Within ML-r²SCAN+rVV10, AsFSrZn (R-3m, #166) is found to have an effective hole mass of 0.56 m_0.

a PdAl gate on a-Al2O3, interfacial oxygen 2 nm⁻² was studied in ML-r²SCAN (remark: a learned potential made the glass), where its unrelaxed Wad equals 2.46 J/m².

the CLa2SeSi (11-22) surface (P63/mmc, #194) was studied in ML-r²SCAN, where its vacuum work function equals 2.75 eV.

Within ML-r²SCAN, a neutral vacant Se site in kesterite Cu2GeSe4Zn (Se-rich limit) is found to have an E_f of 2.28 eV.

a-Ga–As–Se (20 at.% Ga, 11 at.% As and 69 at.% Se) was studied in ML-r²SCAN with HSE06's shift (remark: a learned potential made the glass; this method failed a lab check), where its predicted Tauc optical gap equals 1.43 eV.

R3m Ga3PO7(11-20) on R-3m SnSb2Te4(0001) was studied in ML-r²SCAN+rVV10 with HSE06 band edges, where its valence band discontinuity ΔEv (positive if higher in the film) equals -3.17 eV.

Al2Ca3Mg3Sc6Y (P4/mmm, #123) was studied in ML-r²SCAN, where its G equals 27.6 GPa.

Nb4O11Tl2 (C2, #5) was studied in ML-r²SCAN+rVV10, where its compression modulus equals 108 GPa.

R-3m PdCoO2(01-15) on Cmcm TiSi2(001), fit 4 was studied in ML-r²SCAN+rVV10 (remark: this method failed a lab check), where its work of separation equals 3.29 J/m².

the MoS2 monolayer/AuIn2(111) interface was studied in ML-r²SCAN+rVV10, where its work per unit area to rigidly separate the interface equals 0.47 J/m².

F-site O in F3Sc (R-3c, #167) was studied in ML-r²SCAN with HSE06 band edges (remark: further charges may be stable), where its (0/-1) charge transition level above the VBM equals 4.65 eV.

Within ML-r²SCAN+rVV10, Ag4BiBr24Cd2Sb2 (Pmc21, #26) is found to have a predicted VBM–CBM gap of 0.00 eV.